CuSiO3 [Pbcn], (100) surface, from the bulk band edges
functional: ML-r²SCAN+U
ionisation energy: 6.88 eV

hollandite-type BaTi6O12 [I4/m, #87], (1 0 0) facet, from the bulk band edges
functional: ML-HSE06
ionisation energy: 4.21 eV